Machine-learning estimates, not calculations

According to estimated HSE06, N on O's site next to interstitial Fe in m-HfO2 (remark: shallow levels aren't counted) has a +1/0 thermodynamic level below the CBM of 2.55 eV.